Predictions of a model fitted to DFT for known or invented materials (not simulated directly)

- YAsSb4 in P21/m, (10-1) surface: an ML model of the study of adsorption in HSE06+D4 (starting from r2SCAN+rVV10's structures) energy change on oxygen adsorption using the HSE06 hybrid functional with Grimme's D4 dispersion -0.25 eV